* Hf$_{2}$ThGePb$_{2}$O$_{12}$ (#2): ML-r²SCAN+SOC r2SCAN E$_{g}$ w/ SOC 1.92 eV